{"compound": "Sr2CoIr2", "space_group": "Imma", "method": "ML-r2SCAN", "absorptive part of the interband relative permittivity at 0.75 eV": 21.2}